Machine-learning estimates, not calculations

formula  functional  remark  work of separation [J/m²]
UO₃(100) grown on AgAlS₂(101)  ML-predicted r²SCAN+rVV10  -  0.97
Ir₄Si₅(001) grown on B₆P(0001)  ML-predicted r²SCAN+rVV10  this method failed a lab check: work of separation  3.74
ScCl₃(0001) grown on BP(111)B  ML-predicted r²SCAN+rVV10  -  0.21
RbLuSe₂(0001) grown on hexagonal CdS(112̄0)  ML-predicted r²SCAN+rVV10  -  0.35
Fd-3m ScNi2(111) on Pm-3m BaNbO3(100)  ML-predicted r²SCAN+rVV10  -  2.94
P-4m2 Ga2AsP(100) [zincblende (110)] on Pnma NdGaO3(001)  ML-predicted r²SCAN+rVV10  -  1.51
TlBiS₂(101̄4) grown on monoclinic Ga₂O₃(100)  ML-predicted r²SCAN+rVV10  -  0.56
corundum-type Al₂O₃(112̄0)–Ce(111) interface  ML-predicted r²SCAN+rVV10  this method failed a lab check: a work of adhesion's change between two substrates  1.81
Th(100) grown on tetragonal MoO₂(001)  ML-predicted r²SCAN+rVV10  -  3.58
NaCl(100) grown on RbAgO(110)  ML-predicted r²SCAN+rVV10  -  0.29
P63/m Nb3Se4(10-10) on Cmc21 BaMgF4(010)  ML-predicted r²SCAN+rVV10  this method failed a lab check: work of separation  0.58
AcH₂(110) grown on AuSn₄(001)  ML-predicted r²SCAN+rVV10  -  1.28
Pm-3m LuPd(110) on Im-3m Li(110)  ML-predicted r²SCAN+rVV10  -  1.61
Fm-3m Cu(111) on Pmc21 AlGaN2(100) [wurtzite (11-20)]  ML-predicted r²SCAN+rVV10  this method failed a lab check: work of separation  1.79
Im-3m Fe(100) on I-4 Zr3Te(100)  ML-predicted r²SCAN+rVV10  -  3.31
MoP(101̄1) grown on MgGeN₂(100)  ML-predicted r²SCAN+rVV10  this method failed a lab check: work of separation  2.46
ScPdSb(110) grown on K₃Bi(101̄0)  ML-predicted r²SCAN+rVV10  -  0.75
NdSb(100) grown on Pt(100)  ML-predicted r²SCAN+rVV10  -  3.1
C2/m TaSb2(10-1) on P-31m SrSb2O6(11-20)  ML-predicted r²SCAN+rVV10  this method failed a lab check: work of separation  0.75
TaIr₃(110) grown on TiTe₂(0001)  ML-predicted r²SCAN+rVV10  -  1.96
HfH₂(112) grown on V₆Si₅(010)  ML-predicted r²SCAN+rVV10  -  3.11
CoPt(100) grown on Ru₅Si₃(110)  ML-predicted r²SCAN+rVV10  -  4.28
Pm-3n W(100) on Pnma FeB(210)  ML-predicted r²SCAN+rVV10  -  4.68
TiW(110) [bcc (110)] grown on RuTe₂(110)  ML-predicted r²SCAN+rVV10  this method failed a lab check: work of separation  3.31
Mo₃Ge(100) grown on t-HfO₂(001)  ML-predicted r²SCAN+rVV10  this method failed a lab check: work of separation  1.94
BaNbO₃(110) grown on TaP(101)  ML-predicted r²SCAN+rVV10  -  1.44
TaB(111)–Cu₃Au(111) interface  ML-predicted r²SCAN+rVV10  this method has passed no lab check, and failed one on pairs that react  3.42
Nb₃Pt(110) grown on Ti₅Si₃(101̄0)  ML-predicted r²SCAN+rVV10  -  5.36
Pm-3m YbHg(111) on I4/mmm WSi2(110)  ML-predicted r²SCAN+rVV10  -  2.35
NbGe₂(101̄0) grown on W₅Si₃(110)  ML-predicted r²SCAN+rVV10  -  3.5
NdPt₂(100) grown on ZrW₂(110)  ML-predicted r²SCAN+rVV10  -  4.47
LaSe(100) grown on ZnAl₂S₄(100)  ML-predicted r²SCAN+rVV10  this method failed a lab check: work of separation  1.04